Approximate values from a learned model for possibly hypothetical materials.

- amorphous Zr$_{0.6}$Al$_{0.4}$O$_{1.8}$/4H-SiC interface: ML-r²SCAN with hybrid band edges (remark: a learned potential made the glass; this method failed a lab check) electron barrier 0.69 eV
- monoclinic Ca$_{4}$SrRa$_{4}$Ba$_{3}$Se$_{4}$O$_{24}$ (No. 12): ML-DFT-HSE06 electronic permittivity 3.64
- amorphous In$_{75}$S$_{9}$Si$_{16}$: ML-r²SCAN+rVV10 (remark: a learned potential made the glass) density 5.89 g/cm³
- MgGa$_{2}$ in contact with InP (001): ML-DFT-r2SCAN interface energy 0.27 J/m²
- film of Fm$\bar{3}$m Pt (100) on Cmce LaOS (201): ML-r²SCAN+rVV10 (remark: this method failed a lab check) work of separation 1.88 J/m²
- a-SiO$_{2}$/a-HfO$_{2}$ interface with B–Pm oxide interlayer (cation ratio 50:50): ML-DFT-r2SCAN (remark: a learned potential made the glass; this method failed a lab check; the HfO2 is largely crystalline) threshold shift -0.371 V
- orthorhombic CdCu$_{2}$SiTe$_{2}$Se$_{2}$ (No. 42), point defect Al$_{\mathrm{Si}}$: ML-r²SCAN+rVV10 with HSE06 band edges (remark: further charges may be stable) transition level above valence band (0/-1) 0.03 eV
- LaTiSbO6 (P312), (0001) surface, from the bulk band edges: ML-DFT-HSE06 ionization potential 5.93 eV
- AgMgCoO3 (P3m1): ML-r²SCAN+U formation energy -1.59 eV/atom
- tetragonal RhNi$_{9}$Co$_{2}$Be$_{15}$(110) surface (No. 123): ML-DFT-r2SCAN work function 4.98 eV
- a-SiO$_{2}$/a-HfO$_{2}$ interface with Ti–Nd oxide interlayer (cation ratio 75:25): ML-DFT-r2SCAN (remark: a learned potential made the glass; this method failed a lab check; the HfO2 is largely crystalline) threshold shift -0.186 V
- hexagonal Ni$_{12}$Ca$_{2}$Sb$_{7}$ (No. 174): ML-DFT-r2SCAN shear modulus 32.2 GPa